# Estimates from a network trained on simulations for materials that may not exist

[ML-r2SCAN+rVV10] Os(0001) on RhSi(110) (FeSi structure) (remark: this method failed a lab check): ideal work of separation (W_sep) = 4.02 J/m²
[ML-r²SCAN] monoclinic Ti₂NiPtSn₂ (space group Pm, monoclinic), temperature: 300: average lattice thermal conductivity κ_L at room temperature without isotope scattering (Boltzmann transport equation, r2SCAN) = 11.3 W/(m·K)
[ML-r2SCAN with HSE06's shift] glassy Ge₃₉Si₁₇As₁₂Te₃₂ (at.%) (remark: a learned potential made the glass; this method failed a lab check): estimated optical gap E_opt from Tauc extrapolation = 0.53 eV
[ML-r²SCAN] rhombohedral In₁₄Ga₁₃As₂P₂₇ (space group R3, rhombohedral): shear modulus = 40.8 GPa
[ML-r²SCAN] tetragonal ScAl₄In₂B₅Ru₁₀ (space group P4/mbm, tetragonal), neutral Ru vacancy, at the Ru-rich extreme: ΔE_f = 1.62 eV
[ML-r2SCAN on a learned potential's paths] monoclinic Hf₃ZnN (space group C2/m, monoclinic), N vacancy (V_N) diffusion, path: the easiest: E_m = 2.86 eV
[an ML model of the study of adsorption in HSE06+D4 (starting from r2SCAN's structures)] tetragonal Ba₃Cu₂Fe₂O₅Se₂ (space group I4/mmm, tetragonal), (101)-oriented surface: ΔE_ads(CO) at the HSE06-D4 level = -0.99 eV
[ML-r2SCAN+rVV10 with HSE06 band edges] Fm-3m PbSe(100) on Pm-3m BaSnO3(100): E_v(film) - E_v(substrate) = 2.60 eV
[ML-r²SCAN] orthorhombic Nd₂AsCl₃ (space group Pbcn, orthorhombic), (110)-oriented surface, from the bulk band edges (remark: 4f levels left out): ionization energy = 4.96 eV
[ML-r2SCAN, from the Fermi surface] monoclinic LaY₁₆S₇ (space group C2/m, monoclinic): mean plasma frequency = 1.66 eV
[ML-r²SCAN] NbIr on AlN(000-1): interfacial energy per unit area (γ_int) = 2.19 J/m²
[ML-HSE06 with spin–orbit coupling] AlAs₁₋ₓSbₓ (x = 0.3125)/Al₀.₄₃₇₅Ga₀.₅₆₂₅As₀.₀₆₂₅Sb₀.₉₃₇₅ heterostructure, pseudomorphic on Zn₀.₆₈₇₅Cd₀.₃₁₂₅Se(001) (remark: this method failed a lab check): E_v(first layer) - E_v(second layer) = -0.88 eV